# Estimates from a network trained on simulations for possibly hypothetical materials (not calculations)

Calculations on Y2O5C (Ama2, orthorhombic) with ML-r2SCAN (remark: without LO-TO splitting) yield a highest zone-center phonon of 1629 cm⁻¹.